FPdAlSi2 (space group I-4m2); ML-DFT (r2SCAN); Poisson ratio 0.38
Sc2Pt4Ge3P (space group R-3m); ML-DFT (r2SCAN); Poisson ratio 0.41
lithium metaphosphate (LiPO$_3$) (space group No. 2); ML-DFT (r2SCAN); Poisson ratio 0.25
Ga$_5$Zn$_3$Mn$_2$Y$_5$ (space group No. 25); ML-DFT (r2SCAN); Poisson ratio 0.23
Sn$_2$Zn$_3$Ru$_2$ (space group No. 62); ML-DFT (r2SCAN); Poisson ratio 0.29
Al14H14Cu2Br2N4 (space group P21); ML-r²SCAN+rVV10; Poisson ratio 0.27
Mo$_5$Cu$_2$FeMn$_2$ (space group No. 127); ML-DFT (r2SCAN); Poisson ratio 0.31
GaAlTa$_2$O$_8$ (space group No. 2); ML-DFT (r2SCAN); Poisson ratio 0.30
BaAgScSeS2 (space group Cmcm); ML-DFT (r2SCAN); Poisson ratio 0.28
Mo$_4$Ti$_5$Ta (space group No. 123); ML-DFT (r2SCAN); Poisson ratio 0.43
AuY$_4$Ge$_{12}$ (space group No. 229); ML-DFT (r2SCAN); Poisson ratio 0.34
LaGd (space group No. 63); ML-DFT (r2SCAN); Poisson ratio 0.25
Ga$_4$MgCaSr$_5$O$_{13}$ (space group No. 8); ML-DFT (r2SCAN); Poisson ratio 0.29
IrAgLa$_2$O$_6$ (space group No. 2); ML-DFT (r2SCAN); Poisson ratio 0.38
NaBiIn4S8 (space group R3m); ML-DFT (r2SCAN); Poisson ratio 0.37
CoMgY$_4$ (space group No. 216); ML-DFT (r2SCAN); Poisson ratio 0.31